Approximate values from a learned model for materials that may not exist (not simulated directly).

At the ML-r2SCAN shifted to the HSE06 gap level, Cs2NiF4 in Cmce shows a direct optical absorption onset E_onset at 10 μm⁻¹ of 7.04 eV.

According to ML-r2SCAN+rVV10, Y5GeSe4 in Immm has an absorptive part of the interband relative permittivity at 5 eV of 6.65.

At the ML-r2SCAN+rVV10 level, Ga2GeS5 in C2221 shows a volume of 22.7 Å³/atom.

At the ML-r2SCAN level, Ba2NiAg4Pd in Cmcm shows a universal elastic anisotropy (AU) of 0.58.

According to ML-r2SCAN, InP4PtRhW in Cmcm has a lowest-energy plasmon of 20.1 eV.

At the ML-r2SCAN level, Ca2CuGe in Amm2 shows a bulk modulus under hydrostatic loading of 43 GPa.

According to ML-r2SCAN+rVV10, W2C (111) with an Ir (001) overlayer (remark: this method failed a lab check) has a min(W_sep, 2γ_metal) of 4.85 J/m².

According to ML-r2SCAN+U, BaCo2(AsO4)2 in P-1 has an average phonon frequency of 364 cm^-1.

According to ML-r2SCAN, Sr2MnO3 in Immm has a cohesive energy of 5.15 eV per atom.

At the ML-r2SCAN+rVV10 shifted to the HSE06 gap level, Cs3AlP2 in P21/c shows a theoretical maximum power conversion efficiency of a 0.5 μm thick solar cell from direct absorption of 16.9 %.

According to ML-r2SCAN, ZnBeSe2 in Cm has a largest longitudinal piezoelectric modulus d of 1.1 pC/N.

According to ML-HSE06 + SOC, InAs0.75P0.25/AlSb (substrate: CdSe(110)) has an estimated band gap of InAs0.75P0.25 of 0.436 eV.